Estimated by a model fitted to DFT

[ML-predicted r²SCAN+rVV10] ditantalum boride (001) (I4/mcm) on copper dialuminide (110) (I4/mcm): work of separation = 3.62 J/m²
[ML-predicted r²SCAN+rVV10] Hf5Si3(10-11) (P6_3/mcm) on manganese(II) fluoride (110) (P4_2/mnm) (remark: this method failed a lab check: work of separation): work of separation = 2.26 J/m²
[ML-predicted r²SCAN+rVV10] nickel monoaluminide (110)/BaO-terminated barium stannate (001) interface (remark: this method failed a lab check: a work of adhesion's change between two substrates): work of separation = 0.93 J/m²
[ML-predicted r²SCAN+rVV10] silicon ditelluride (0001) (P-3m1) on YPd3(111) (Pm-3m): work of separation = 1.79 J/m²
[ML-predicted r²SCAN+rVV10] Ca2AsI(0001) (R-3m) on sodium fluoride (100) (Fm-3m): work of separation = 0.13 J/m²
[ML-predicted r²SCAN+rVV10] SrTl(111) (Pm-3m) on nickel(100) (Fm-3m): work of separation = 2.44 J/m²
[ML-predicted r²SCAN+rVV10] Zr3Te(100) (I-4) on titanium(10-11) (P6_3/mmc): work of separation = 3.36 J/m²
[ML-predicted r²SCAN+rVV10] lanthanum gallate (001) (Pnma) on potassium aurate (001) (Pmmm): work of separation = 0.33 J/m²
[ML-predicted r²SCAN+rVV10] calcium(001)/BaO-terminated barium titanate (001) interface (remark: this method failed a lab check: a work of adhesion's change between two substrates): work of separation = 0.56 J/m²
[ML-predicted r²SCAN+rVV10] titanium aluminide (101) (P4/mmm) on bismuth tantalate (010) (Pnna) (remark: this method failed a lab check: work of separation): work of separation = 1.42 J/m²
[ML-predicted r²SCAN+rVV10] Gd2BiO2(101) (I4/mmm) on BaAg5(10-10) (P6/mmm): work of separation = 1.31 J/m²
[ML-predicted r²SCAN+rVV10] calcium(111)/N-terminated Ti3AlN(111) interface (remark: this method has passed no lab check, and failed one on pairs that react): work of separation = 2.2 J/m²
[ML-predicted r²SCAN+rVV10] lanthanum hexaboride (111) (Pm-3m) on yttrium phosphate (110) (I4_1/amd) (remark: this method failed a lab check: work of separation): work of separation = 0.91 J/m²
[ML-predicted r²SCAN+rVV10] thallium iodide (010) (Cmcm) on dicalcium silicate (010) (Pnma): work of separation = 0.65 J/m²
[ML-predicted r²SCAN+rVV10] BaPd(010) (Cmcm) on CoPt(101) (P4/mmm): work of separation = 1.96 J/m²
[ML-predicted r²SCAN+rVV10] Im-3m Li(100) on Pbam Y4C5(100): work of separation = 1.57 J/m²
[ML-predicted r²SCAN+rVV10] tungsten carbide (10-10) (P-6m2) on germanium dioxide (10-10) (P3_121) (remark: this method failed a lab check: work of separation): work of separation = 2.22 J/m²
[ML-predicted r²SCAN+rVV10] lithium hexafluorozirconate (10-10) (P-31m) on SrCaGe(100) (Pnma): work of separation = 0.54 J/m²
[ML-predicted r²SCAN+rVV10] hafnium pentatelluride (010) (Cmcm) on palladium monotelluride (10-11) (P6_3/mmc): work of separation = 0.53 J/m²
[ML-predicted r²SCAN+rVV10] TbZn(110) (Pm-3m) on strontium orthovanadate (0001) (R-3m) (remark: this method failed a lab check: work of separation): work of separation = 1.17 J/m²
[ML-predicted r²SCAN+rVV10] niobium phosphide (001) (I4_1md) on molybdenum phosphide (10-11) (P-6m2): work of separation = 4.34 J/m²
[ML-predicted r²SCAN+rVV10] RbLuO2(10-14) (R-3m) on sodium tetrafluoroaluminate (010) (Cmcm): work of separation = 0.55 J/m²
[ML-predicted r²SCAN+rVV10] cerium(111)/β-silicon nitride-type silicon nitride (0001) interface (remark: this method failed its lab check): work of separation = 2.83 J/m²
[ML-predicted r²SCAN+rVV10] titanium trialuminide (101) (I4/mmm) on vanadium(110) (Im-3m): work of separation = 3.83 J/m²